# Approximate values from a learned model for real and hypothetical materials (not simulated directly)

bilayer of FeCl2 by ML-r²SCAN+rVV10 (remark: this method failed a lab check) -> work of separation 0.207 J/m²